ML estimates:

Q: What does ML-r²SCAN give for Au3Rh4Ga12In3Ta (space group P-3m1, No. 164)?
A: The ε_2^inter(1.5 eV) is 23.7.

Q: What does ML-r²SCAN give for Cu2In3Sr3 (space group C2/m, No. 12)?
A: The ε_2^inter(1.5 eV) is 17.6.

Task: estimate the ML-r²SCAN result for Ir9CoCr2 (space group P4/mmm, No. 123).
Answer: ε_2^inter(1.5 eV) 44.7

Q: What does ML-r2SCAN+rVV10 give for ZnIn6Te3Se2 (space group C2/m, No. 12)?
A: The ε_2^inter(1.5 eV) is 20.6.